{"compound": "In(101) on TaB(111) (CrB structure)", "method": "ML-r2SCAN+rVV10", "remark": "this method failed a lab check", "min(W_sep, 2γ_metal) [J m⁻²]": 1.02}
{"compound": "fluorite-type CaF₂ (111) covered by Tl (0001)", "method": "ML-r2SCAN+rVV10", "remark": "this method failed a lab check", "min(W_sep, 2γ_metal) [J m⁻²]": 0.291}
{"compound": "calcium hexaboride-type YB₆ (111) covered by TiN (001)", "method": "ML-r2SCAN+rVV10", "remark": "this method failed a lab check", "min(W_sep, 2γ_metal) [J m⁻²]": 1.43}
{"compound": "C40-type TaSi₂ (0001) covered by W (110)", "method": "ML-r2SCAN+rVV10", "remark": "this method failed a lab check", "min(W_sep, 2γ_metal) [J m⁻²]": 5.4}
{"compound": "K-terminated cubic perovskite-type KMgF₃ (001) covered by TiN (001)", "method": "ML-r2SCAN+rVV10", "remark": "this method failed a lab check", "min(W_sep, 2γ_metal) [J m⁻²]": 0.362}
{"compound": "Zr-terminated orthorhombic perovskite-type SrZrO₃ (010) covered by Mg (0001)", "method": "ML-r2SCAN+rVV10", "remark": "this method failed a lab check", "min(W_sep, 2γ_metal) [J m⁻²]": 0.87}
{"compound": "B-terminated rhenium diboride-type ReB₂ (0001) covered by Cr (110)", "method": "ML-r2SCAN+rVV10", "remark": "this method failed a lab check", "min(W_sep, 2γ_metal) [J m⁻²]": 4.24}
{"compound": "fluorite-type CeO₂ (111) covered by Pb (111)", "method": "ML-r2SCAN+rVV10", "remark": "this method failed a lab check", "min(W_sep, 2γ_metal) [J m⁻²]": 0.62}
{"compound": "Ti-terminated 211 MAX-type Ti₂SnC (0001) covered by Ga (010)", "method": "ML-r2SCAN+rVV10", "remark": "this method failed a lab check", "min(W_sep, 2γ_metal) [J m⁻²]": 2.66}
{"compound": "rutile-type SnO₂ (101) covered by Al₃Sc (111)", "method": "ML-r2SCAN+rVV10", "remark": "this method failed a lab check", "min(W_sep, 2γ_metal) [J m⁻²]": 2.74}
{"compound": "Sn-terminated orthorhombic perovskite-type CaSnO₃ (010) covered by CuZn (110)", "method": "ML-r2SCAN+rVV10", "remark": "this method failed a lab check", "min(W_sep, 2γ_metal) [J m⁻²]": 1.53}
{"compound": "wurtzite-type BeO (101̄0) covered by Ag (001)", "method": "ML-r2SCAN+rVV10", "remark": "this method failed a lab check", "min(W_sep, 2γ_metal) [J m⁻²]": 0.58}
{"compound": "B-type pentoxide-type Nb₂O₅ (111) covered by Pd (001)", "method": "ML-r2SCAN+rVV10", "remark": "this method failed a lab check", "min(W_sep, 2γ_metal) [J m⁻²]": 1.11}
{"compound": "fluorite-type BaF₂ (110) covered by Zn (0001)", "method": "ML-r2SCAN+rVV10", "remark": "this method failed a lab check", "min(W_sep, 2γ_metal) [J m⁻²]": 0.408}
{"compound": "Al-terminated 211 MAX-type Nb₂AlC (0001) covered by Na (110)", "method": "ML-r2SCAN+rVV10", "remark": "this method failed a lab check", "min(W_sep, 2γ_metal) [J m⁻²]": 0.52}
{"compound": "aluminium diboride-type ScB₂ (101̄1) covered by CuPd (110)", "method": "ML-r2SCAN+rVV10", "remark": "this method failed a lab check", "min(W_sep, 2γ_metal) [J m⁻²]": 3.53}
{"compound": "rock salt-type BaO (001) covered by CuPd (110)", "method": "ML-r2SCAN+rVV10", "remark": "this method failed a lab check", "min(W_sep, 2γ_metal) [J m⁻²]": 1.10}
{"compound": "B-type pentoxide-type Ta₂O₅ (100) covered by Zn (0001)", "method": "ML-r2SCAN+rVV10", "remark": "this method failed a lab check", "min(W_sep, 2γ_metal) [J m⁻²]": 0.481}
{"compound": "BN (110) (zinc blende type) covered by Na (110)", "method": "ML-r2SCAN+rVV10", "remark": "this method failed a lab check", "min(W_sep, 2γ_metal) [J m⁻²]": 0.405}
{"compound": "BN (110) (zinc blende type) covered by Ag (111)", "method": "ML-r2SCAN+rVV10", "remark": "this method failed a lab check", "min(W_sep, 2γ_metal) [J m⁻²]": 0.64}
{"compound": "X2 oxyorthosilicate-type Y₂SiO₅ (1̄11) covered by Sr (001)", "method": "ML-r2SCAN+rVV10", "remark": "this method failed a lab check", "min(W_sep, 2γ_metal) [J m⁻²]": 0.84}
{"compound": "zircon-type ZrSiO₄ (101) covered by Y (0001)", "method": "ML-r2SCAN+rVV10", "remark": "this method failed a lab check", "min(W_sep, 2γ_metal) [J m⁻²]": 2.04}
{"compound": "ζ-Fe2N-type Mo₂C (111) covered by CuPd (110)", "method": "ML-r2SCAN+rVV10", "remark": "this method failed a lab check", "min(W_sep, 2γ_metal) [J m⁻²]": 3.34}
{"compound": "Mo-terminated rhombohedral MoB2-type MoB₂ (0001) covered by V (110)", "method": "ML-r2SCAN+rVV10", "remark": "this method failed a lab check", "min(W_sep, 2γ_metal) [J m⁻²]": 5.6}